These calculated values have been blurred a little, so none is exact

germanium, Mo interstitial carrying total charge +1, unpaired electrons: 1 / approximate r2SCAN (remark: The search reached its limit of time before it had tried every likely hop, so a lower path is likelier than usual; The program warned of excitonic_instability at the lowest form or on the highest hop, so an electronic state may not be the lowest; If the spin changes on the way, to 3 unpaired electrons, the barrier in r2SCAN could be as low as 0.68 eV; If the spin changes on the way, to 5 unpaired electrons, the barrier in r2SCAN in the smaller cell could be as low as 0.83 eV) / migration barrier (in all three dimensions) 0.92 eV
diamond cubic Si (space group Fd-3m), Mn_i interstitial beside Ga at a Si site / approximate HSE06 / fixed-charge binding energy for Ga_Si(-1) + Mn_i(+2) → Ga_Si–Mn_i(+1) 1.66 eV
zinc-blende GaAs (space group F-43m), Be at a site normally held by Ga immediately neighbouring C at a site normally held by As / approximate HSE06 / Fermi-level-dependent binding energy at mid-gap -0.48 eV
diamond, In substituting C and migrating via a C vacancy in the +1 charge state / approximate r2SCAN (remark: At the highest saddle the closed shell isn't the lowest electronic state) / activation energy for migration (in all three dimensions) 11.19 eV
α-Al2O3 (space group R-3c), Ge on the Al sublattice in the first coordination shell of the H interstitial / approximate HSE06 / transition level above valence band (+2/0) 4.67 eV
TiC (space group Fm-3m), Cu hopping via vacancies, rock-salt, on Ti's site, paired with a vacancy of Ti / approximate r2SCAN (remark: The search reached its limit of time before it had tried every likely hop, so a lower path is likelier than usual; The C atoms round a vacancy of Ti can bond to each other in many ways, of which a search meets only some) / migration barrier (in all three dimensions) 4.88 eV
wurtzite AlN, Ti on Al's site next to Zn on Al's site / approximate HSE06 / ε(+1/0) above the valence band maximum 0.45 eV
crystalline InGaZnO4, with Ga and Zn ordered in rows, nearest-neighbour configuration of the Al-on-Ga substitution and one Li atom in place of a host Zn atom / approximate HSE06 / binding energy for E_F pinned at the valence band's top 0.19 eV
SiC (space group F-43m), Co on interstitial sites with charge 0, 3C, unpaired electrons: 1 / approximate r2SCAN / migration barrier (in all three dimensions) 2.91 eV
monoclinic Ga2O3, first-neighbour pair formed by one In atom in place of a host Ga atom and N occupying one O site / approximate HSE06 / transition level above valence band (+1/0) 1.64 eV
monoclinic ZrO2, 1NN complex of the La-on-Zr substitution with the Ga-on-Zr substitution / approximate HSE06 (remark: the host may rearrange around Ga_Zr–La_Zr(0)) / 0/-2 level, VBM-referenced 1.87 eV
rutile SnO2, N on O's site next to N on O's site / approximate HSE06 / reaction energy gain for N_O(0) + N_O(+2) → N_O–N_O(+2) 2.84 eV